# Neural-network predictions for known or invented materials

With ML-r2SCAN+rVV10, we obtain for amorphous Ti78Co22 oxynitride with 67% N (remark: a learned potential made the glass) a Young's modulus E of 157 GPa.
Calculations on UTlAgTe$_3$ (space group Cmcm) with ML-r2SCAN+rVV10 yield an electron band mass of 2.9 mₑ.
With ML-r2SCAN, quasi-harmonic to first order, we obtain for Zn$_5$Zr$_2$SiB$_2$ (space group P4/mbm) a mean linear thermal expansion coefficient at 300 K from r2SCAN of 12.4 ppm/K.
With ML-HSE06 + spin-orbit coupling, we obtain for a GaAs$_{0.9375}$P$_{0.0625}$/In$_{0.375}$Al$_{0.625}$As heterostructure on a (001) GaAs substrate (remark: this method failed a lab check) an electron barrier from GaAs$_{0.9375}$P$_{0.0625}$ into In$_{0.375}$Al$_{0.625}$As of 0.19 eV.
Calculations on TiSi4Ge4N12 (space group P1) with ML-r2SCAN yield an electron band mass of 5.1 mₑ.
Calculations on a Zn$_3$Cd$_2$O$_5$(101) slab (space group P2$_1$) (from the bulk band edges) with ML-r2SCAN yield an ionization energy of 5.87 eV.
Calculations on Sn$_3$Sb$_2$Pd$_{10}$Se$_5$ (space group Pca2$_1$) with ML-r2SCAN yield a predicted electronic band gap of 0.00 eV.
Calculations on ZnMg$_5$ (space group Amm2) with ML-r2SCAN yield a bare plasma frequency ω$_{pl}$ of 6.84 eV.
Calculations on CuSb2Ru6Pt (space group P21/m) with ML-r2SCAN yield a heat of formation of 0.02 eV/atom.
With ML-r2SCAN, we obtain for Zr2PdSn (space group P4/mmm) a predicted electronic band gap of 0.00 eV.
With ML-r2SCAN, we obtain for a-Si$_{0.85}$Ta$_{0.15}$O$_x$N$_y$ (N/(N+O) = 0.33) (remark: a learned potential made the glass) a predicted band gap including tail states of 2.41 eV.
Calculations on Sr5CaIr4O18 (space group P1) with ML-r2SCAN yield a high-frequency dielectric constant of 5.80.